Estimated by a model fitted to DFT

rock-salt thulium nitride (100)/trigonal CaMg2Bi2(0001) by surrogate r2SCAN+rVV10 → work of separation 0.97 J/m²
fcc gold(100)/cubic strontium sulfide (100) by surrogate r2SCAN+rVV10 (remark: this method failed a lab check: work of separation) → work of separation 1.01 J/m²